Machine-learning estimates, not calculations

fluorite-type CaF₂, migration of the B_Ca–Va_Ca pair, charge state -1; ML-HSE06; migration barrier 1.49 eV
wurtzite GaN, complex of a K dopant on a Ga site and a Cd dopant on a Ga site; surrogate HSE06 (remark: shallow levels aren't counted); trap level E_t − E_v (2-/3-) 2.04 eV
tetragonal SrTiO3 [I4/mcm], interstitial C next to interstitial N; surrogate HSE06; pair binding energy for neutral defects (positive if bound) 1.52 eV
diamond cubic Si [Fd-3m], complex of Ga at a substitutional site and Al at a substitutional site; ML-estimated HSE06; pair binding energy for (Al_Si-Ga_Si)⁰ formed from Al_Si⁻ + Ga_Si⁻ + 2 h⁺ (positive if bound) 0.6 eV
bcc Nb, migration of the Ru_Nb–Va_Nb pair; estimated r2SCAN; migration barrier 1.57 eV
monoclinic HfO2 [P21/c], Sr on Hf's site next to interstitial K; estimated HSE06; pair binding energy for Fermi level at the host's own trapped hole's level (positive if bound) -0.13 eV
zinc-blende GaAs [F-43m], Se on As's site next to interstitial K; ML-predicted HSE06 (remark: shallow levels aren't counted); trap level E_t − E_v (2+/0) 1.21 eV
cubic C [Fd-3m], complex of an interstitial O atom and Ga at a substitutional site; ML-estimated HSE06 (remark: shallow levels aren't counted); trap level E_t − E_v (-/3-) 4.82 eV
zinc-blende GaSb, complex of an interstitial Cu atom and a Ge dopant on a Ga site; ML-HSE06; pair binding energy for (Ge_Ga-Cuᵢ)⁰ formed from Ge_Ga⁺ + Cuᵢ⁺ + 2 e⁻ (positive if bound) 0.01 eV
zinc-blende ZnSe [F-43m], C on Se's site next to interstitial C; ML-estimated HSE06; pair binding energy for Fermi level in the middle of the gap (positive if bound) 2.89 eV
α-SnO, complex of an interstitial N atom and an interstitial H atom; surrogate HSE06; pair binding energy for Fermi level at the conduction band minimum (positive if bound) 1.28 eV
beta-Si₃N₄ [P6₃/m], complex of a Ge dopant on a Si site and a Ga dopant on a Si site; estimated HSE06 (remark: shallow levels aren't counted); trap level E_t − E_v (0/-) 0.56 eV
ceria (CeO₂), complex of an In dopant on a Ce site and a Ge dopant on a Ce site; surrogate HSE06; pair binding energy for (Ge_Ce-In_Ce)²⁺ formed from Ge_Ce⁺ + In_Ce⁺ (positive if bound) 0.51 eV
wurtzite AlN [P63mc], Hf on Al's site next to Mn on Al's site; estimated HSE06 (remark: shallow levels aren't counted); trap level E_t − E_v (+/0) 1.75 eV
4H-SiC [P63mc], Bi on Si's site next to Mg on Si's site; estimated HSE06; pair binding energy for (Bi_Si-Mg_Si)⁺ formed from Bi_Si⁺ + Mg_Si⁰ (positive if bound) 0.25 eV
α-Al₂O₃, complex of a vacant O site and an I dopant on an O site; ML-estimated HSE06 (remark: shallow levels aren't counted); trap level E_t − E_v (2+/+) 3.59 eV
rutile TiO₂ [P4₂/mnm], complex of a vacant Ti site and a Si dopant on a Ti site; ML-estimated HSE06; pair binding energy for (Si_Ti-Va_Ti)⁴⁻ formed from Si_Ti⁰ + Va_Ti⁴⁻ (positive if bound) 0.35 eV
cuprite Cu₂O, migration of the Ru interstitial, charge state +2; ML-estimated r2SCAN; migration barrier 1.03 eV
tungstenite (WS₂) [P6₃/mmc], complex of a Si dopant on a W site and a Mo dopant on a W site; ML-HSE06; pair binding energy for neutral defects (positive if bound) -0.18 eV
MgO [Fm-3m], Na migration by the interstitial mechanism, rock-salt, charge +1; estimated r2SCAN; migration barrier 1.03 eV
zinc-blende ZnS [F-43m], Ge on Zn's site next to a vacancy of S; ML-predicted HSE06 (remark: shallow levels aren't counted); trap level E_t − E_v (0/-) 2.91 eV
In2O3 [Ia-3], Si migration by the interstitial mechanism, bixbyite, charge +2; estimated HSE06; migration barrier 1.61 eV
zincite (ZnO), complex of an interstitial Cu atom and a Fe dopant on a Zn site; ML-estimated HSE06; pair binding energy for (Fe_Zn-Cuᵢ)³⁺ formed from Fe_Zn⁺ + Cuᵢ²⁺ (positive if bound) -0.81 eV
monoclinic InGaZnO₄ [P2/m], complex of a Sr dopant on a Ga site and a Na dopant on an In site, ordered alloy structure; estimated HSE06; pair binding energy for (Na_In-Sr_Ga)²⁻ formed from Na_In⁻ + Sr_Ga⁻ (positive if bound) 0.14 eV